Machine-learning estimates.

When monoclinic MnIn2Fe3GeO10 [No. 4] is calculated with ML-HSE06, on the structure from r²SCAN+U, the high-frequency dielectric constant is 4.51.

We ran ML-r²SCANh on monoclinic Cs4LiNb5O15 [No. 6] and found that its high-frequency dielectric constant is 4.24.

We ran ML-r²SCAN+U and HSE06 on monoclinic K4Rb2CaZn3F14 [No. 4] and found that its high-frequency dielectric constant is 2.04.

We ran ML-HSE on monoclinic SrW2O4(AsO4)2 [No. 14] and found that its high-frequency dielectric constant is 3.39.